Estimated by a model fitted to DFT

3C-silicon carbide, V(C)-mediated Ni(C) diffusion, neutral by ML-predicted r²SCAN -> migration barrier 4.74 eV